ML estimates for possibly hypothetical materials

Fm-3m K2PtCl6(100) on Fm-3m AgCl(100); ML-r2SCAN+rVV10; interface dipole barrier -1.18 eV
Pmc21 AlInN2(110) [wurtzite (10-10)] on Ia-3 Y2O3(110); ML-r2SCAN+rVV10; interface dipole barrier 1.73 eV
B2 ErMg(100)/tetragonal ZnWO4(112) interface; ML-r2SCAN+rVV10; interface dipole barrier -1.64 eV
Cmc21 Al4CO4(110) on I4/mmm Ca4P2O(101); ML-r2SCAN+rVV10; interface dipole barrier 1.43 eV
trigonal MgCl2(0001)/tetragonal Ga2AsP(100) [zincblende (110)] interface, coincidence cell 2; ML-r2SCAN+rVV10; interface dipole barrier -0.18 eV
P63/mmc Ru(0001) on P63/mmc InSe(0001); ML-r2SCAN+rVV10; interface dipole barrier 0.46 eV
MoSi2-type OsAl2(001)/cubic Si(100) interface, coincidence cell 2; ML-r2SCAN+rVV10; interface dipole barrier -1.47 eV
hexagonal SrPd5(0001)/trigonal Ge2Sb2Te5(0001) interface; ML-r2SCAN+rVV10; interface dipole barrier 0.44 eV